# Neural-network predictions for possibly hypothetical materials

BaAg$_{2}$InTe$_{4}$ (I$\bar{4}$2m) by ML-r²SCAN+rVV10 => magnetization M 0.000 Bohr magnetons per atom
Ba$_{15}$Co$_{6}$Ag$_{3}$W$_{2}$S$_{6}$ (I4/mcm) by ML-DFT-r2SCAN => density of states at the Fermi energy 0.348 per eV per atom